Estimated by a model fitted to DFT

Within ML-predicted HSE06, the Cu_i-Na_i complex in α-quartz SiO2 (remark: shallow levels aren't counted) is found to have a thermodynamic charge transition level (0/-2) from the valence band of 7.69 eV.

The Si_Ga-Cu_i pair in wurtzite GaN was studied in ML-predicted HSE06 (remark: shallow levels aren't counted), where its E(+2/0) − E_VBM equals 2.55 eV.

The Cd_Al-La_Al pair in θ-Al2O3 was studied in estimated HSE06 (remark: shallow levels aren't counted), where its +2/+1 thermodynamic level (from VBM) equals 0.15 eV.

Within ML-estimated HSE06, the Mo_Cd-Ni_i complex in cubic CdTe (remark: shallow levels aren't counted) is found to have a location of ε(+2/+1) above the valence band edge of 0.32 eV.

Within ML-estimated HSE06, a complex of a single Cl atom replacing C and an interstitial Co atom at nearest-neighbour separation in 4H-SiC (remark: shallow levels aren't counted) is found to have a thermodynamic charge transition level (+2/+1) from the valence band of 2.18 eV.

A vacant O site and one Ca atom in place of a host Ti atom on neighbouring sites in rutile TiO2 was studied in ML-HSE06 (remark: shallow levels aren't counted), where its location of ε(0/-1) above the valence band edge equals 3.16 eV.

Within ML-estimated HSE06, a single Ca atom replacing Zr as a nearest neighbour of a single C interstitial in monoclinic ZrO2 (remark: shallow levels aren't counted) is found to have a ε(-2/-3) − E_V of 4.06 eV.

Magnesium at an aluminum site paired with a C_i interstitial in wurtzite AlN (P63mc) was studied in ML-HSE06 (remark: shallow levels aren't counted), where its transition level above valence band (-1/-2) equals 4.29 eV.

A nearest-neighbor pair of interstitial C and S at an O site in bixbyite In2O3 was studied in surrogate HSE06 (remark: shallow levels aren't counted), where its E(+2/0) − E_VBM equals 2.31 eV.

I occupying one O site as a nearest neighbour of Sb substituting for Mg in MgO (Fm-3m) was studied in ML-predicted HSE06 (remark: shallow levels aren't counted), where its position of the 0/-2 level above the VBM equals 6.3 eV.

Mg substituting for Ga immediately neighbouring one Re atom in place of a host Ga atom in crystalline InGaZnO4, with Ga and Zn ordered in rows was studied in ML-HSE06 (remark: shallow levels aren't counted), where its +2/+1 charge-state transition energy above the VBM equals 2.13 eV.

Within ML-predicted HSE06, O on the N sublattice in the first coordination shell of the Fe_i defect in β-Si3N4 (remark: shallow levels aren't counted) is found to have a position of the +1/0 level above the VBM of 3.29 eV.

Within surrogate HSE06, one C atom in place of a host Ce atom directly beside one Sb atom in place of a host Ce atom in ceria (CeO2) (Fm-3m) (remark: shallow levels aren't counted) is found to have a transition level above valence band (+5/+4) of 0.16 eV.

Within estimated HSE06, substitutional N on the O sublattice next to a N atom at an interstitial site in m-HfO2 (remark: shallow levels aren't counted) is found to have an energy of the +6/+4 transition above the valence band top of 0.53 eV.

C on O's site next to interstitial H in wurtzite ZnO was studied in ML-estimated HSE06 (remark: shallow levels aren't counted), where its thermodynamic +5/+3 level above the valence band equals 0.02 eV.

Within surrogate HSE06, the As_C-H_C complex in C (Fd-3m) (remark: shallow levels aren't counted) is found to have a 0/-2 ionization level above the VBM of 3.48 eV.

Within ML-HSE06, the Hf_Si-Mn_Si pair in Si2N2O (Cmc21) (remark: shallow levels aren't counted) is found to have a ε(+1/0) referenced to the valence band edge of 1.18 eV.

Within ML-estimated HSE06, a single Ga interstitial adjacent to one Ti atom in place of a host Ga atom in β-Ga2O3 (C2/m) (remark: shallow levels aren't counted) is found to have a transition level above valence band (+4/+3) of 2.2 eV.

Within estimated HSE06, the Ta_Si-Mn_i complex in silicon (remark: shallow levels aren't counted) is found to have a +2/+1 charge-state transition energy above the VBM of 0.58 eV.